| crystal | symmetry | case | method | result |
|---|---|---|---|---|
| Hf3CaN4 (10-11) | R-3m | - | ML-RPBE | RPBE adsorption energy of OH -2.09 eV |
| AgO7 | Fm-3m | (111) surface | an ML model of the study of adsorption in HSE06+D4 (starting from r2SCAN's structures) | ΔE_ads of H (HSE06-D4) -1.45 eV |
| Ba2CuO4 (219) | I4/mmm | - | ML-RPBE | DFT (RPBE) adsorption energy for S* -0.21 eV |
| KBa3POTe (001) | I4mm | - | ML-RPBE | DFT (RPBE) adsorption energy for H* 0.47 eV |